Compound  Symmetry  Method  Result
Ca2Si2Te2As5  Cm  ML-DFT (r2SCAN)  direction-averaged coefficient of linear thermal expansion (CLTE) at room temperature 13.0 10⁻⁶/K
Y2MnBBi  P2/c  ML-r2SCAN, quasi-harmonic to first order  r2SCAN-calculated average linear thermal expansivity at room temperature 11.1 10⁻⁶/K
CoMn3C4  C2/m  ML-r2SCAN, quasi-harmonic to first order  r2SCAN-calculated average linear thermal expansivity at room temperature 8.6 10⁻⁶/K
ZrPtAl  P-62c  ML-r2SCAN, quasi-harmonic to first order  r2SCAN-calculated average linear thermal expansivity at room temperature 8.5 10⁻⁶/K